A machine-learned model estimated all of the following values to approximate the stated functional; they are not calculations or measurements. Some random noise has been added.

Our ML-predicted r2SCAN estimate of the interfacial dopant segregation energy for the Sn_Si substitutional defect in the interfacial region of GdSi/SiGe(001) (remark: an idealized interface) is -0.59 eV.
For the LaSi2/Ge(001) interface with one Li atom in an interstitial position (remark: an idealized interface), the segregation energy at the ML-predicted r2SCAN level of theory is -0.7 eV.
For one H atom in an interstitial position at the interface between Nb3Sn and Si(001) (remark: an idealized interface), we find the ML-predicted r2SCAN segregation energy per atom (most stable interface position minus a position inside the semiconductor) to be -1.5 eV.
We consider one H atom in an interstitial position located at the Si(110)/PdSn3 (relaxed from COD 1536193) boundary (remark: an idealized interface), for which the ML-predicted r2SCAN segregation energy (best interface site versus semiconductor bulk, negative values favour pile-up) is about -1.0 eV.
Within ML-predicted r2SCAN, the energy of segregation (dopant at the optimal interface site minus dopant in the semiconductor) for a single Au interstitial sitting between the HfGe2 film and the Si(110) surface (remark: an idealized interface) comes to -2.40 eV.
With the ML-predicted r2SCAN functional, the segregation energy (dopant energy at the best interface site minus that inside the semiconductor) for P substituting for Si at the junction of PtGe2 and Si(110) (remark: an idealized interface) works out to -1.6 eV.
If ML-predicted r2SCAN is used for one vanadium atom in an interstitial position at the EuSi2/SiGe(001) interface (remark: an idealized interface), the resulting segregation energy (minimum dopant energy over interface sites minus its energy within the semiconductor) is -2.9 eV.
With the ML-predicted r2SCAN functional, the dopant segregation energy (positive if the dopant prefers the semiconductor interior to every interface site) for C49-TiSi2 on SiGe(110) with the Fe interstitial at the interface (remark: an idealized interface) works out to about -3.3 eV.
For the segregation energy (negative when the best interface site is more stable than a site inside the semiconductor) for the Pd interstitial at the buried interface of WC (WC type)-covered Si(001) (remark: an idealized interface), the ML-predicted r2SCAN value is about -1.58 eV.
Note on substitutional Te at the interface that SiGe(001) forms with Ta5Si3 (remark: an idealized interface): segregation energy (final minus initial energy as the dopant leaves the semiconductor interior for the best interface site) with ML-predicted r2SCAN is about -2.30 eV.
